Neural-network predictions for possibly hypothetical materials:

[ML-r2SCAN+rVV10] monoclinic RbTh10Ge7P4 (P2_1): modulus of elasticity in shear = 41 GPa
[ML-r2SCAN+rVV10] monoclinic Sn3WS2O4 (C2/c): modulus of elasticity in shear = 15 GPa
[ML-r2SCAN] cubic Cr8Fe2Cu2SbSe16S2 (F-43m): modulus of elasticity in shear = 30 GPa
[ML-r2SCAN] tetragonal Ir3Cd5 (I4/mcm): modulus of elasticity in shear = 44 GPa
[ML-r2SCAN+U] Lu2CaNiO6 (P21/c): modulus of elasticity in shear = 81 GPa
[ML-r2SCAN] rhombohedral KSc(CO3)2 (R-3): modulus of elasticity in shear = 26 GPa
[ML-r2SCAN+rVV10] cubic SrAs (Fm-3m): modulus of elasticity in shear = 17 GPa
[ML-r2SCAN] orthorhombic Hf2Ni3P3 (Pnma): modulus of elasticity in shear = 89 GPa